Calculated results with some random noise added

{"formula": "sapphire (Al2O3)", "case": "vacancy-Hf pair (V(O)–Hf(Al))", "xc": "approximate HSE06", "binding energy (positive if they attract) (Hf_Al(+1) + v_O(+2) → Hf_Al–v_O(+3)) [eV]": -0.94}
{"formula": "orthorhombic HfO2", "sg": "Pca21, No. 29", "case": "Zr-Si pair (Zr(Hf)–Si(Hf))", "xc": "approximate HSE06", "binding energy (positive if they attract) (Si_Hf(+1) + Zr_Hf(0) → Si_Hf–Zr_Hf(+1)) [eV]": -0.2}
{"formula": "GaN", "case": "N-Ge pair (N(i)–Ge(Ga))", "xc": "approximate HSE06", "transition level above valence band (+2/+1) [eV]": 0.79}